Machine-learning estimates

Formula; Functional; Remark; Static relative permittivity
glassy Hf0.84Al0.16O1.349N0.381; ML-r2SCAN; a learned potential made the glass; 20.2
glassy (B2O3)0.93(Al2O3)0.07; ML-r2SCAN; a learned potential made the glass; 3.70
glassy Ga14Ge54Se32; ML-r2SCAN; a learned potential made the glass; 19.4
amorphous As32Ga31Se37; ML-r2SCAN; a learned potential made the glass; 13.2